Machine-learning estimates, not calculations

estimated HSE06 run on sinoite (disilicon dinitride oxide), vacancy–Zn defect pair (V_O–Zn_Si) finished: E_bind for (Zn_Si–V_O)′′ from Zn_Si′′ + V_O^{×} (positive means attraction) = 1.04 eV
ML-HSE06 run on 4H-SiC [P63mc], Ag on Si's site next to H on Si's site finished: E_bind for EF at the CBM (positive means attraction) = -1.61 eV
ML-predicted HSE06 run on hafnium orthosilicate (HfSiO4) [I41/amd, tetragonal], vanadium in an interstitial position paired with F in an interstitial position finished: E_bind for neutral pair from neutral constituents (positive means attraction) = 4.31 eV
ML-HSE06 run on monoclinic HfO2 [P21/c], Al on Hf's site next to interstitial N finished: E_bind for EF at midgap (positive means attraction) = 0.77 eV
surrogate HSE06 run on beta-silicon nitride [P63/m, hexagonal], Zr–Li defect pair (Zr_Si–Li_Si) finished: E_bind for (Li_Si–Zr_Si)^{×} from Li_Si^{×} + Zr_Si^{×} (positive means attraction) = 0.67 eV
estimated HSE06 run on MgO [Fm-3m], C on O's site next to Ti on Mg's site finished: E_bind for (C_O–Ti_Mg)^{•} from C_O^{×} + Ti_Mg^{•} (positive means attraction) = 1.87 eV
surrogate HSE06 run on rutile titania [P42/mnm, tetragonal], Cu–Cl defect pair (Cu_i–Cl_i) (remark: shallow levels aren't counted) finished: acceptor ionization energy (0/-1) = 3.27 eV
ML-HSE06 run on α-quartz SiO2 [P3221], Sc on Si's site next to interstitial Cu finished: E_bind for neutral pair from neutral constituents (positive means attraction) = 6.63 eV
surrogate HSE06 run on cubic gallium(III) arsenide, N–Mo defect pair (N_As–Mo_Ga) (remark: shallow levels aren't counted) finished: donor level (+1/0) above Ev = 0.72 eV
estimated r2SCAN run on aluminium oxide (Al2O3) [C2/m, monoclinic], Ni_i migration, θ-phase, q=+1 finished: migration barrier = 0.18 eV
surrogate HSE06 run on 2H-molybdenum(IV) sulfide [P63/mmc, hexagonal], Ti–Sb defect pair (Ti_Mo–Sb_Mo) (remark: shallow levels aren't counted) finished: triple acceptor level (-2/-3) above Ev = 1.09 eV
surrogate HSE06 run on diamond cubic Si [Fd-3m], interstitial C next to interstitial K (remark: shallow levels aren't counted) finished: donor ionization energy (+1/0) = 0.49 eV